Rb6Ca5Ag29SnAu18(11-20) (space group P6/mmm, #191) by ML-r2SCAN meta-GGA -> E_surf 0.68 J/m2